Surrogate-model predictions

compound, theory, remark, result
Pnma HfSi(210) on Pnma ZrGe(010), ML-estimated r2SCAN+rVV10, -, work of interfacial separation 2.72 J m-2
Ni(001)/RhSi(110) (FeSi type), ML-estimated r2SCAN+rVV10, "this method has passed no lab check, and failed one on pairs that react", work of separation (WoS) 3.97 J m-2